Compound & Space group & Functional & Result \\
\hline
triclinic C₁₈H₄₂N₂OsP₂ & #2 & ML-r²SCAN+SOC & k-linear spin-splitting coefficient of the valence band 0.0000 eV Å \\
monoclinic Ir₅ZnSn & #15 & ML-r²SCAN & interband part of Im ε(ω) at a photon energy of 2 eV 34.2 \\
monoclinic InGe₃ & #11 & ML-r²SCAN & interband part of Im ε(ω) at a photon energy of 3 eV 22.0 \\
monoclinic BeAg₂B₂O₅ & #15 & ML-r²SCAN & first-moment Debye temperature 996 K \\